Estimates, from a fitted model

Columns: ML-estimated average atomic volume [Å^3]; ML-estimated thermal conductivity [W/m·K]; ML-estimated Debye temperature [K]; ML-estimated bulk modulus B [GPa]; ML-estimated enthalpy of formation [eV/atom]
AuF6Ga, 12.80 2.64 265 29.0 -1.90
HNbO5Zn2, 11.14 2.28 395 101 -2.10
OsCl5, 25.8 1.79 145 11.2 -0.60
Cl2Cr3Cs2F6, 19.28 1.16 238 31.9 -2.61
Dy2Al3AgP2S5, 20.9 1.23 320 69 -1.39
B2Cd, 10.52 65 573 148 0.11
Zn6GeTeSe8, 24.0 2.11 244 48.8 -0.69
Br2Cl4Cs2H2Hg2S, 28.5 0.294 110 13.7 -1.06